Machine-learning estimates, not calculations

compound & theory & remark & work of separation per unit area [J/m²] \\
\hline
LaCu2(10-11)/rhombohedral BaTiO3(11-20) stack & ML-predicted r2SCAN+rVV10 & this method failed a lab check: work of separation & 1.52 \\
hexagonal Co(10-10)/GdAlO3(001) stack & ML-predicted r2SCAN+rVV10 & this method failed a lab check: work of separation & 1.74 \\
Mg2PN3(100)/GaAs(100) stack & ML-predicted r2SCAN+rVV10 & - & 0.9 \\
I4/mmm Y2BiO2(001) on Fd-3m MgIn2S4(100) & ML-predicted r2SCAN+rVV10 & this method failed a lab check: work of separation & 2.82 \\
NiMnSb(100)/ZrSiO4(110) stack & ML-predicted r2SCAN+rVV10 & this method failed a lab check: work of separation & 1.14 \\
CoSi2(110)/ZnGeP2(110) stack & ML-predicted r2SCAN+rVV10 & this method failed a lab check: work of separation & 2.23 \\
SrPd5(0001)/TaIr3(111) stack & ML-predicted r2SCAN+rVV10 & - & 4.47 \\
P-6m2 LiPd(10-11) on C2/m Y2Si2O7(110) & ML-predicted r2SCAN+rVV10 & this method failed a lab check: work of separation & 1.48 \\
Zr2Ni(211)/Mg(10-10) stack & ML-predicted r2SCAN+rVV10 & - & 2.26 \\
Ir4Si5(100)/CuInS2(101) stack & ML-predicted r2SCAN+rVV10 & this method failed a lab check: work of separation & 1.26 \\
Pt(100)/ZnF2(101) stack & ML-predicted r2SCAN+rVV10 & this method failed a lab check: work of separation & 0.75 \\
NbRh3(111)/ZrB2(0001) stack & ML-predicted r2SCAN+rVV10 & - & 5.93 \\